Output of a DFT surrogate for known or invented materials (not simulated directly)

Ca$_{2}$Ir$_{3}$Zn (space group P$\bar{3}$m1, #164)
functional: ML-DFT (r2SCAN)
estimated bandgap: 0.00 eV

Ca4RuO6 (space group R-3c)
functional: ML-DFT (r2SCAN)
estimated bandgap: 0.46 eV